Machine-learning estimates, not calculations

According to ML-estimated r2SCAN+rVV10, tetragonal CaHCl(001) with a tetragonal Mo2B(001) overlayer (remark: this method failed a lab check: work of separation) has a work of separation W_sep of 0.57 J/m^2. According to ML-estimated r2SCAN+rVV10, CsCl-type YbIn(111) with a cubic CoSi(111) overlayer has a work of separation W_sep of 2.79 J/m^2.